All results below come from a machine-learned surrogate that estimates what the named method would give; none is a calculation or measurement. Some random noise has been added.

The table lists the ML-HSE06 pair binding strength (energy by which the neutral pair lies below its separate neutral constituents) for one Cr atom in an interstitial position immediately neighbouring substitutional P on the C site in 3C-SiC as about 0.55 eV.
For a defect pair in wurtzite GaN with an extra Nb atom between lattice sites next to one Sr atom in place of a host Ga atom, we find the ML-HSE06 defect binding energy (pair and separate parts all uncharged, positive means bound) to be 4.0 eV.
Note on an empty O lattice site in the first coordination shell of a single Ga atom replacing Zr in ZrSiO4: defect-pair binding energy (all species neutral, positive for attraction) with ML-HSE06 is 4.3 eV.
Note on monolayer WSe2 with Ti at a site normally held by W sitting right next to Cd on the W sublattice (remark: all defects neutral): defect-defect binding energy with ML-HSE06 is 1.2 eV.
For the S_i defect in the interfacial region of Be/Ge(110) (remark: an idealized interface), the minimum segregation energy (interface minus semiconductor interior, at the most favourable site) at the ML-r2SCAN level of theory is about -1.68 eV.
Applied to Sr2TiO4(001) (K2NiF4 structure) covered first with 1.3e15 atoms/cm² of Cr and then with Cu(111) (remark: not checked against measurements), ML-r2SCAN gives the relaxed film-substrate work of separation as 1.32 J/m².
The predicted neutral-state binding energy for a complex of F occupying one As site and Ta substituting for Al at nearest-neighbour separation in AlAs, using ML-HSE06, is 0.6 eV.
With ML-r2SCAN+rVV10, the work of separation for the Au(001)/V-ended aluminium diboride-type VB2(0001) stack with C at an areal density of 2.2 nm^-2 between the layers (remark: this method has passed no lab check, and failed one on pairs that react) is about 3.4 J/m².
[ML-r2SCAN+rVV10] The interfacial work of separation for La2SiO5(100) (X1 oxyorthosilicate structure) coated with Rh(111), with C at a coverage of 0.82 ML at the boundary (remark: this method failed a lab check: a work of adhesion's change between two substrates) is 1.4 J/m².
In this work, the interfacial work of separation (both surfaces relaxed, impurity retained by the one that binds it more strongly) for YF3(010) (β-YF3 structure) covered first with 2.7 atoms/nm² of S and then with TiAl(101) (remark: this method failed a lab check: a work of adhesion's change between two substrates) at the ML-r2SCAN+rVV10 level is 0.4 J/m².
For a single Hf interstitial at the interface between WGe2 and Si(001) (remark: an idealized interface), the energy of segregation (dopant at the optimal interface site minus dopant in the semiconductor) expected from ML-r2SCAN is -2.91 eV.
The ML-r2SCAN+rVV10 value of the relaxed work of adhesion for the interface between Rh(001) and corundum-type Al2O3(0001) containing N at a coverage of 0.53 ML (remark: this method failed a lab check: a work of adhesion's change between two substrates) is 1.6 J/m2.
With ML-r2SCAN, the segregation energy for an interstitial N atom at the buried interface of Ca-covered Si(001) (remark: an idealized interface) is -2.04 eV.
According to ML-HSE06, the binding energy (cost of moving the two defects far apart, all species neutral) for a single H atom replacing O paired with a single As atom replacing O at nearest-neighbour distance in wurtzite BeO equals 0.48 eV.
